Estimated by a model fitted to DFT

surrogate r2SCAN+rVV10 predicts that the nickel germanide (101)/NbAu₂(101̄1) interface has a separation work of 2.88 J m⁻².